yeah Cu₇SiSe₅I has an ML-estimated band-gap energy of 1.4 eV